# Neural-network predictions

Q: What does ML-HSE06 + SOC give for the Al0.1875Ga0.8125P0.6875Sb0.3125/Al0.75Ga0.25As0.875P0.125 heterojunction, coherently strained to (110)-oriented AlAs0.75P0.25 (remark: this method failed a lab check)?
A: The conduction band step from Al0.1875Ga0.8125P0.6875Sb0.3125 to Al0.75Ga0.25As0.875P0.125 is -0.11 eV.

Task: estimate the ML-HSE06 + SOC result for the GaSb/AlxGa1−xSb (x = 0.75) heterojunction, coherently strained to (001)-oriented InAs0.8125P0.1875 (remark: this method failed a lab check).
Answer: conduction band step from GaSb to Al0.75Ga0.25Sb 0.29 eV

Q: What does ML-HSE06 + SOC give for the AlAs/ZnS1−xTex (x = 0.5) heterojunction, coherently strained to (001)-oriented AlAs0.0625P0.9375 (remark: this method failed a lab check)?
A: The conduction band step from AlAs to ZnS0.5Te0.5 is 0.39 eV.

Q: What does ML-HSE06 + SOC give for the InxGa1−xP (x = 0.5)/In0.125Al0.8125Ga0.0625As heterojunction, coherently strained to (001)-oriented GaAs (remark: this method failed a lab check)?
A: The conduction band step from In0.5Ga0.5P to In0.125Al0.8125Ga0.0625As is 0.03 eV.

Q: What does ML-HSE06 + SOC give for the InAs1−xSbx (x = 0.1875)/InAs1−xSbx (x = 0.0625) heterojunction, coherently strained to (001)-oriented Al0.5Ga0.5Sb (remark: this method failed a lab check)?
A: The conduction band step from InAs0.8125Sb0.1875 to InAs0.9375Sb0.0625 is -0.04 eV.

Task: estimate the ML-HSE06 + SOC result for the InAs1−xPx (x = 0.75)/Al0.6875Ga0.3125As0.6875Sb0.3125 heterojunction, coherently strained to (001)-oriented InP (remark: this method failed a lab check).
Answer: conduction band step from InAs0.25P0.75 to Al0.6875Ga0.3125As0.6875Sb0.3125 0.74 eV

Q: What does ML-HSE06 + SOC give for Si0.8125Ge0.1875/Hg0.25Zn0.375Mg0.375S on GaAs(001) (remark: this method failed a lab check)?
A: The conduction band step from Si0.8125Ge0.1875 to Hg0.25Zn0.375Mg0.375S is 0.13 eV.

Task: estimate the ML-HSE06 + SOC result for the InP/AlAs1−xSbx (x = 0.75) heterojunction, coherently strained to (001)-oriented InP (remark: this method failed a lab check).
Answer: conduction band step from InP to AlAs0.25Sb0.75 0.60 eV